Estimates for ideal, clean interfaces

tetragonal Hf2Si (101)/orthorhombic SrH2 (011) by ML-estimated r2SCAN+rVV10 (remark: this method failed a lab check: work of separation) -> work of separation 1.69 J/m²
B2 YbIn (110)/orthorhombic Nb2C (201) by ML-estimated r2SCAN+rVV10 -> work of separation 2.86 J/m²
WC-type ZrTe (11-20)/γ-Ca2GeO4 (100) by ML-estimated r2SCAN+rVV10 (remark: this method failed a lab check: work of separation) -> work of separation 0.89 J/m²
Ca(001) on NaF(001) (rock salt structure) by ML-estimated r2SCAN+rVV10 (remark: this method failed a lab check: a work of adhesion's change between two substrates) -> work of separation 0.37 J/m²
hexagonal Ru7B3 (10-10)/rhombohedral Bi (01-12) by ML-estimated r2SCAN+rVV10 -> work of separation 2.52 J/m²
tetragonal BaWO4 (001)/ilmenite-type CaSnO3 (10-14) by ML-estimated r2SCAN+rVV10 -> work of separation 1.1 J/m²
orthorhombic Ni2Si (101)/fcc Cu (110) by ML-estimated r2SCAN+rVV10 -> work of separation 3.39 J/m²
I4/mmm TaNi2(112) on Immm Nb3B4(001) by ML-estimated r2SCAN+rVV10 -> work of separation 5.63 J/m²
cubic CsBr (110)/orthorhombic Ca2SnO4 (010) by ML-estimated r2SCAN+rVV10 -> work of separation 0.88 J/m²
Pmmn TaNi3(100) on Cmcm YGe(010) by ML-estimated r2SCAN+rVV10 -> work of separation 3.3 J/m²
Fm-3m K2PdCl6(111) on P63/mmc ScAl3C3(0001) by ML-estimated r2SCAN+rVV10 -> work of separation 2.3 J/m²
cubic Na2S (110)/tetragonal Sr2TiO4 (001) by ML-estimated r2SCAN+rVV10 -> work of separation 0.59 J/m²
Pm-3m YPd3(100) on Pm-3m SmRh(111) by ML-estimated r2SCAN+rVV10 -> work of separation 3.34 J/m²
hexagonal MoP (10-10)/rhombohedral Ba3Nb2O8 (0001) by ML-estimated r2SCAN+rVV10 (remark: this method failed a lab check: work of separation) -> work of separation 0.42 J/m²
cubic FeCo (110)/cubic BAs (110) by ML-estimated r2SCAN+rVV10 (remark: this method failed a lab check: work of separation) -> work of separation 2.99 J/m²
γ-Ni (111)/monoclinic Ni3Sn4 (20-1) by ML-estimated r2SCAN+rVV10 -> work of separation 3.11 J/m²
P63/mmc Mo2GaC(0001) on Pbam Y4C5(100) by ML-estimated r2SCAN+rVV10 -> work of separation 2.38 J/m²
monoclinic SrGa4O7 (100)/tetragonal ZnF2 (101) by ML-estimated r2SCAN+rVV10 -> work of separation 1.51 J/m²
hexagonal NbSi2 (10-11)/hexagonal Ru (10-11) by ML-estimated r2SCAN+rVV10 -> work of separation 5.03 J/m²
cubic YPt3 (110)/cubic GeTe (100) by ML-estimated r2SCAN+rVV10 (remark: this method failed a lab check: work of separation) -> work of separation 2.64 J/m²
NaCl-type TbAs (100)/MgCu2-type YNi2 (100) by ML-estimated r2SCAN+rVV10 -> work of separation 2.18 J/m²
Pm-3m ScPt(110) on Pm-3m ErMg(111) by ML-estimated r2SCAN+rVV10 -> work of separation 2.53 J/m²
monoclinic BaBiO3 (10-1)/cubic ZnGa2O4 (110) by ML-estimated r2SCAN+rVV10 -> work of separation 1.67 J/m²
Pd (111) bonded to TaN (11−20) (ε-TaN structure) by ML-estimated r2SCAN+rVV10 (remark: this method has passed no lab check, and failed one on pairs that react) -> work of separation 2.35 J/m²
P-6m2 WN(10-12) on P42/mnm TaO2(100) by ML-estimated r2SCAN+rVV10 -> work of separation 2.24 J/m²
I-4 Ti3Ge(101) on P-3m1 MgBe2N2(0001) by ML-estimated r2SCAN+rVV10 (remark: this method failed a lab check: work of separation) -> work of separation 1.59 J/m²
P42/mnm IrO2(100) on Pnma LaRhO3(100) by ML-estimated r2SCAN+rVV10 (remark: this method failed a lab check: work of separation) -> work of separation 3.54 J/m²
hexagonal Ti2GaC (0001)/Cu3Au-type NbIr3 (100) by ML-estimated r2SCAN+rVV10 -> work of separation 6.41 J/m²
cubic YbHg (111)/cubic LuMg (100) by ML-estimated r2SCAN+rVV10 -> work of separation 2.31 J/m²
Sr (001) bonded to MgGa2O4 (001) (spinel type) by ML-estimated r2SCAN+rVV10 (remark: this method failed a lab check: a work of adhesion's change between two substrates) -> work of separation 1.18 J/m²
inverse perovskite Ti3InN (111)/palmierite-type Ba3V2O8 (0001) by ML-estimated r2SCAN+rVV10 (remark: this method failed a lab check: work of separation) -> work of separation 1.11 J/m²
Ni (111) bonded to SiC (11−20) (4H structure) by ML-estimated r2SCAN+rVV10 (remark: this method failed its lab check) -> work of separation 3.65 J/m²